Surrogate-model predictions

Within ML-r2SCAN+rVV10, tetragonal Ti$_5$Si$_4$(001) on an orthorhombic AuSn$_4$(010) substrate is found to have an ideal work of separation (W$_{sep}$) of 2.15 J m⁻².
Within ML-r2SCAN+rVV10, tetragonal Cs$_2$HgO$_2$(001) on a cubic boron nitride (110) substrate is found to have an ideal work of separation (W$_{sep}$) of 0.4 J m⁻².
face-centered cubic platinum(110) on a CuAu-I-type platinum manganese (001) substrate was studied in ML-r2SCAN+rVV10, where its ideal work of separation (W$_{sep}$) equals 5.19 J m⁻².
Within ML-r2SCAN+rVV10, Fm-3m Cu(100) on Pnnm PtGe2(110) is found to have an ideal work of separation (W$_{sep}$) of 2.23 J m⁻².
cubic copper(I) chloride (100) on a tetragonal calcium molybdate (001) substrate was studied in ML-r2SCAN+rVV10, where its ideal work of separation (W$_{sep}$) equals 0.62 J m⁻².
P63/mmc Zr(0001) on Fd-3m LaRh2(100) was studied in ML-r2SCAN+rVV10, where its ideal work of separation (W$_{sep}$) equals 3.89 J m⁻².
Within ML-r2SCAN+rVV10, tetragonal molybdenum dioxide (100) on a hexagonal hafnium(0001) substrate is found to have an ideal work of separation (W$_{sep}$) of 4.22 J m⁻².
orthorhombic scandium monogermanide (111) on a hexagonal palladium monotelluride (10$\bar{1}$1) substrate was studied in ML-r2SCAN+rVV10, where its ideal work of separation (W$_{sep}$) equals 1.57 J m⁻².
Fm-3m Cu(100) on Fd-3m LuIr2(110) was studied in ML-r2SCAN+rVV10, where its ideal work of separation (W$_{sep}$) equals 3.97 J m⁻².
Within ML-r2SCAN+rVV10, tetragonal Ta$_3$B$_2$(111) on a hexagonal LiPd(10$\bar{1}$0) substrate is found to have an ideal work of separation (W$_{sep}$) of 3.61 J m⁻².
Within ML-r2SCAN+rVV10, rhombohedral arsenic(0001) on a cubic niobium nitride (100) substrate is found to have an ideal work of separation (W$_{sep}$) of 1.05 J m⁻².
Within ML-r2SCAN+rVV10, P63/mmc Cd(10-10) on Pm-3m ZrRu(100) is found to have an ideal work of separation (W$_{sep}$) of 3.26 J m⁻².
P-31c Ti3O(0001) on P63/mmc BN(0001) was studied in ML-r2SCAN+rVV10 (remark: this method failed a lab check: work of separation), where its ideal work of separation (W$_{sep}$) equals 0.5 J m⁻².
tetragonal zirconium monosulfide (001) on a rhombohedral barium hexafluorostannate (01$\bar{1}$2) substrate was studied in ML-r2SCAN+rVV10 (remark: this method failed a lab check: work of separation), where its ideal work of separation (W$_{sep}$) equals 0.81 J m⁻².
hexagonal zirconium(0001) on a rhombohedral calcium hexafluoroplatinate (01$\bar{1}$2) substrate was studied in ML-r2SCAN+rVV10 (remark: this method failed a lab check: work of separation), where its ideal work of separation (W$_{sep}$) equals 7.21 J m⁻².
rhombohedral perovskite LaCuO$_3$(01$\bar{1}$2) on a face-centered cubic palladium(110) substrate was studied in ML-r2SCAN+rVV10, where its ideal work of separation (W$_{sep}$) equals 2.55 J m⁻².
CrSi2-type niobium digermanide (0001) on a trigonal zirconium diselenide (0001) substrate was studied in ML-r2SCAN+rVV10 (remark: this method failed a lab check: work of separation), where its ideal work of separation (W$_{sep}$) equals 0.81 J m⁻².
Within ML-r2SCAN+rVV10, tetragonal Nb$_5$Se$_4$(100) on a rhombohedral gallium oxide (01$\bar{1}$2) substrate (remark: this method failed a lab check: work of separation) is found to have an ideal work of separation (W$_{sep}$) of 0.76 J m⁻².
Within ML-r2SCAN+rVV10, cubic YIr$_2$(110) on an orthorhombic perovskite NdRhO$_3$(100) substrate (remark: this method failed a lab check: work of separation) is found to have an ideal work of separation (W$_{sep}$) of 3.84 J m⁻².
Within ML-r2SCAN+rVV10, Im-3m Fe(110) on P63/mcm Zr5Al3C(10-11) is found to have an ideal work of separation (W$_{sep}$) of 3.48 J m⁻².
tetragonal rubidium tetrafluoroaluminate (100) on a 4H silicon carbide (0001)A substrate was studied in ML-r2SCAN+rVV10, where its ideal work of separation (W$_{sep}$) equals 1.38 J m⁻².
tetragonal dicobalt boride (101) on a tetragonal zinc germanium phosphide (110) substrate was studied in ML-r2SCAN+rVV10 (remark: this method failed a lab check: work of separation), where its ideal work of separation (W$_{sep}$) equals 2.6 J m⁻².
cubic praseodymium dihydride (111) on a monoclinic Nb$_2$Se(100) substrate was studied in ML-r2SCAN+rVV10, where its ideal work of separation (W$_{sep}$) equals 1.56 J m⁻².
the Ti-terminated pentatitanium trisilicide (10$\bar{1}$1)/scandium(0001) interface was studied in ML-r2SCAN+rVV10 (remark: this method has passed no lab check, and failed one on pairs that react), where its separation work equals 3.23 J m⁻².